{"compound": "cubic LiCl (100)/trigonal SrMg2Bi2 (0001) heterojunction", "method": "ML-r²SCAN+rVV10 with HSE06 band edges", "band offset VBM(LiCl) − VBM(SrMg2Bi2) [eV]": -5.09}
{"compound": "tetragonal Ba2OTe (001)/tetragonal PbTiO3 (100) heterojunction", "method": "ML-r²SCAN+rVV10 with HSE06 band edges", "band offset VBM(Ba2OTe) − VBM(PbTiO3) [eV]": 1.31}
{"compound": "hexagonal Na3Sb (0001)/cubic GaP (100) heterojunction", "method": "ML-r²SCAN+rVV10 with HSE06 band edges", "band offset VBM(Na3Sb) − VBM(GaP) [eV]": 0.27}
{"compound": "tetragonal SrAu2O4 (100)/rhombohedral Al2O3 (0001) heterojunction", "method": "ML-r²SCAN+rVV10 with HSE06 band edges", "band offset VBM(SrAu2O4) − VBM(Al2O3) [eV]": 0.82}